Learned estimates of DFT results for known or invented materials (not simulated directly)

formula, space group, case, functional, remark, result
InTaO4, C2/c, "neutral O vacancy, O-rich", ML-r2SCAN meta-GGA, -, formation energy 4.8 eV
Cu3Bi, P63/mmc, (11-20) surface, ML-r²SCAN+rVV10, -, surface energy 0.8 J/m²
Bi₂Au₃Rb₃, "R-3m, No. 166", -, ML-r²SCAN+rVV10, without LO-TO splitting, highest zone-center phonon 160 cm⁻¹
molybdenum sulfide selenide, "P6₃mc, No. 186", hydrogen interstitial, ML-r²SCAN+rVV10 with HSE06 band edges, further charges may be stable, transition level above valence band (0/-1) 1.2 eV
Au₄Pt₈Zr₃Hf₉, "F-43m, No. 216", -, ML-r2SCAN meta-GGA, -, bulk modulus 172 GPa
BiCa₂PO₆, "Cmc2₁, No. 36", germanium substitutional on phosphorus, ML-r²SCAN with HSE06 band edges, further charges may be stable, transition level above valence band (0/-1) 1.0 eV
P-3m1 PtS2(0001) on R-3m BaGeF6(11-20), -, -, ML-r²SCAN+rVV10 with HSE06 band edges, -, valence offset (film less substrate) 4.8 eV
Ca3Fe2F14, P21, -, ML-r²SCAN+U and HSE06, -, electronic permittivity 2.4
Be4S3Se, R3m, "(11-20) surface, from the bulk band edges", ML-HSE06 hybrid DFT, -, ionization energy 6.4 eV
single-layer phosphorene contacted by palladium(100), -, -, ML-r²SCAN+rVV10, -, unrelaxed work of separation 3.1 J/m²
Cu₂KSbSe₄, "Ama2, No. 40", tellurium substitutional on antimony, ML-HSE06 hybrid DFT, further charges may be stable, transition level above valence band (+1/0) 0.7 eV
VGe2 on GaP(110), -, -, ML-r2SCAN meta-GGA, -, interface energy 1.1 J/m²
amorphous Zn67In17Sn9Si7 oxide, -, -, ML-r²SCAN+rVV10, a learned potential made the glass, Young's modulus 99 GPa
SiGe(110) with a Nb₃Pt overlayer, -, -, ML-r²SCAN with HSE06 band edges, this method failed a lab check, electron barrier 0.6 eV
In₂₄Sc₇BiS₄₈, "R3, No. 146", "(0001) face, from the bulk band edges", ML-HSE06 hybrid DFT, -, ionization energy 6.8 eV
In, I41/amd, dilute Nb solute, ML-r2SCAN meta-GGA, -, heat of solution from its element 1.3 eV